Estimates, from a fitted model

For each compound: ML-estimated Debye temperature θ_D [K]; ML-estimated highest zone-center phonon frequency [cm-1]; ML-estimated bulk modulus [GPa]
FePF5: 305, 853, 26.8
Pd3Zn: 285, 215, 166
LaNa2: 157, 164, 13.2
Cu2Ag3SbSe6: 177, 232, 51
RbRu2As2: 219, 316, 45.0
PtLaGe2: 281, 226, 111
Mn2PHO5: 453, 2327, 85
Ti5Na4Te12: 163, 279, 27.8
Mn2.5Cd0.5TeO6 (R-3): 421, 714, 143
NbNi2In: 231, 206, 160
Cr3Zr7B8: 611, 671, 197
RhPS: 504, 475, 175
Nd0.95Pr0.05Cu0.4S2 (Pbcm, no. 57): 301, 354, 78
Ba2ZnFe2S6: 251, 399, 45.4
Pd0.09Rh0.91: 442, 241, 253
Al4V2Hf: 511, 402, 133